The following values are all machine-learning estimates of the named functional's results, rather than calculations or measurements. Some random noise has been added.

If ML-predicted HSE06 is used for the nearest-neighbour configuration of the Re_Zn substitutional defect and one Ag atom in an interstitial position in wurtzite ZnO, the resulting neutral-state binding energy is 0.5 eV.
At the ML-predicted HSE06 level, the incremental binding energy (separate cluster and interstitial minus the combined complex, all neutral) for interstitial O added to the dopant-decorated vacancy S4V in silicon is about 1.4 eV.
If you need the pair dissociation energy (energy needed to split the neutral pair into isolated neutral defects) for the Be-on-Sc substitution immediately neighbouring Te occupying one O site in bixbyite Sc2O3, ML-predicted HSE06 gives about 2.6 eV.
If you need the pair binding strength (energy by which the neutral pair lies below its separate neutral constituents) for an extra Mn atom between lattice sites immediately neighbouring Ag at an interstitial site in TiO2 (P42/mnm), ML-predicted HSE06 gives about 0.1 eV.
In the ML-predicted HSE06 description of the complex formed when an extra B atom between lattice sites joins a cluster of three Sn substituted next to a vacancy in germanium (remark: all defects neutral), the interstitial-to-cluster binding energy is 4.6 eV.
What does ML-predicted r2SCAN give for the interfacial segregation energy (energy at the preferred interface site, taking the semiconductor interior as zero) of C occupying one Si site at an interface site in the PdGa/Si(111) stack (remark: an idealized interface)? about 0.3 eV.
The entry for an interface between Bi and Ge(001) containing the Ru_i defect (remark: an idealized interface) records the ML-predicted r2SCAN best-site segregation energy (interface minus semiconductor interior) as about -0.8 eV.
Here the binding energy for an interstitial W atom and Ta occupying one Si site in adjacent positions in the SiGe lattice (remark: all defects neutral) is given by ML-predicted HSE06 as about 1.49 eV.
According to ML-predicted r2SCAN, the segregation energy (best interface site versus semiconductor bulk, negative values favour pile-up) for an interface between Cr and Si(001) containing a substitutional C atom (remark: an idealized interface) equals -0.4 eV.
Property: work of separation (relaxed separated slabs minus the joined interface, per unit area, with the impurity on its preferred side); system: the Cu(001)/pseudobrookite-type Ta3N5(110) boundary decorated with a sheet density of 1.1e15 F atoms per cm² (remark: not checked against measurements); ML-predicted r2SCAN value: 1.04 J/m².
In the ML-predicted HSE06 description of Cr occupying one Si site directly beside a single Bi atom replacing Si in SiGe, ordered as zinc blende (the real alloy is random), the association energy (energy released on pairing, with all species neutral) is 1.2 eV.
Next is the Te3V cluster in silicon with an extra S atom between lattice sites attached (remark: all defects neutral), where ML-predicted HSE06 puts the binding energy of the added interstitial at about 1.50 eV.
ML-predicted r2SCAN predicts the segregation energy (minimum dopant energy over interface sites minus its energy within the semiconductor) for one Cu atom in an interstitial position where HfZn2 meets Si(110) (remark: an idealized interface) to be -2.1 eV.
If you need the impurity-modified work of separation for bixbyite-type In2O3(110) covered first with an amount of S equivalent to 0.40 ML and then with Sc(0001) (remark: not checked against measurements), ML-predicted r2SCAN gives 4.9 J/m2.
